The (110) surface of BaNi2Ge2 [I4/mmm] was studied in ML-r²SCAN, where its electron work function equals 3.2 eV.
an Y2Cu4Ga3Al(201) slab [P-4m2, No. 115] was studied in ML-GGA-PBEsol, where its electron work function equals 4.0 eV.
Zr2Ga [Imm2, No. 44] was studied in ML-GGA-PBEsol, where its room-temperature resistivity equals 51 micro-ohm cm.
a Sr9Hf3Fe12O34(001) slab [Immm, No. 71] (from the bulk band edges) was studied in ML-HSE, where its ionization energy equals 5.2 eV.